ML-r2SCAN gives CdIrO3 in #127 a colour CIELAB (L*) of 49.7.

ML-r2SCAN predicts that TiTaNiPt in #99 has a permittivity at 633 nm (ε1) of 4.4.

ML-r2SCAN gives Y2Rh3Al4Zr2 in I4/mmm a reflectance (dip in reflectance) of 45.9 %.

ML-r2SCAN+rVV10 shifted to the HSE06 gap gives LiUO3Br in #14 a refractive index at long wavelengths of 2.02.

ML-r2SCAN gives YZn6Cu3Rh3 in #8 a permittivity at 633 nm (ε2) of 17.8.

ML-r2SCAN+rVV10 gives a trigonal BaMg2As2(0001)/orthorhombic CaSO4(010) junction a shortest distance across of 2.16 Å.

ML-r2SCAN+rVV10 gives Sr4MgSe5 in #12 a predicted gap slope with log volume of 2.35 eV.

ML-r2SCAN gives Mg2In3Au9SeS10 in P21 a highest polar longitudinal frequency of 388 cm-1.

ML-r2SCAN gives Ir7Sn in #187 a magnetisation of 0.045 T.

ML-r2SCAN+rVV10 predicts that Na2Y4SnSe2S6 in #12 has a zero point energy of 31.0 meV/atom.

ML-r2SCAN predicts that Ni2TaGe in #225 has a mean phonon frequency of 144 cm-1.

ML-r2SCAN gives YNi2Si in C222 a longitudinal sound speed of 5.60 km/s.

ML-r2SCAN predicts that NaRhCd3 in Cmmm has an interband ε2 (2 eV) of 11.5.

ML-r2SCAN+rVV10 gives the SbAsO3 (0001) surface in #162 a tensile surface stress averaged over directions of 0.02 N/m.

ML-r2SCAN+U gives CoTcO4 in Cmmm an elastic constant (C13) of 142 GPa.

ML-r2SCAN+rVV10 gives Ca3TbTlP2Se8S in #4 a distance to the next conduction band of 0.26 eV.